# Output of a DFT surrogate for real and hypothetical materials

Calculations on ordered MgAl2Sn0.5Si0.5N4 (100) (P1, no. 1) with ML-r2SCAN yield a surface energy of 2.11 J/m².